Learned estimates of DFT results for known or invented materials (not simulated directly).

| compound | symmetry | method | Poisson ratio (ν) |
|---|---|---|---|
| Y$_2$TiO$_5$ | C2/c | ML-r²SCAN | 0.31 |
| Ti3TaB | C2/m | ML-r²SCAN | 0.31 |
| LaSc2NiGe3 | Pm | ML-r²SCAN | 0.26 |
| InGa$_3$Bi | C2/m | ML-r²SCAN | 0.41 |
| PrVGe | P4/nmm | ML-r²SCAN | 0.26 |
| Ca$_4$Co$_7$Mn$_6$ | Im$\bar{3}$m | ML-r²SCAN | 0.25 |
| PbV$_2$O$_6$ (lead metavanadate) | Pnma | ML-r2SCAN+U | 0.26 |
| K$_2$FeBiF$_{11}$ | F$\bar{4}$3m | ML-r2SCAN+U+rVV10 | 0.35 |